Machine-learning estimates, not calculations

## CoSi(100) deposited on tetragonal YSi2(001)
estimated r2SCAN+rVV10 results
W_sep: 2.59 J m⁻²

## Al(100) deposited on MgTe(10-10)
estimated r2SCAN+rVV10 results
remark: this method failed a lab check: work of separation
W_sep: 0.53 J m⁻²

## Fe2B(101) deposited on Nb2O5(001)
estimated r2SCAN+rVV10 results
remark: this method failed a lab check: work of separation
W_sep: 1.32 J m⁻²

## film of Cu3Au(111) on V-terminated V3Si(111) (A15 type)
estimated r2SCAN+rVV10 results
remark: this method has passed no lab check, and failed one on pairs that react
W_sep: 3.47 J m⁻²

## AuSn4(010) deposited on PtGe2(010)
estimated r2SCAN+rVV10 results
W_sep: 1.31 J m⁻²

## P6/mmm YSi2(10-11) on I41/amd SrCu2O2(100)
estimated r2SCAN+rVV10 results
remark: this method failed a lab check: work of separation
W_sep: 1.08 J m⁻²

## Zr2Si(211) deposited on SrF2(111)
estimated r2SCAN+rVV10 results
remark: this method failed a lab check: work of separation
W_sep: 0.8 J m⁻²

## CoS2(100) deposited on RuS2(100)
estimated r2SCAN+rVV10 results
remark: this method failed a lab check: work of separation
W_sep: 1.41 J m⁻²

## Bi2Ru2O7(111) deposited on Cu(110)
estimated r2SCAN+rVV10 results
W_sep: 1.95 J m⁻²

## Mo5Si3(101) deposited on KAgO(101)
estimated r2SCAN+rVV10 results
remark: this method failed a lab check: work of separation
W_sep: 1.78 J m⁻²

## Pd3P2S8(0001) deposited on TlErS2(0001)
estimated r2SCAN+rVV10 results
W_sep: 0.16 J m⁻²

## R-3m As(0001) on Fddd Sc2Se3(001)
estimated r2SCAN+rVV10 results
remark: this method failed a lab check: work of separation
W_sep: 0.38 J m⁻²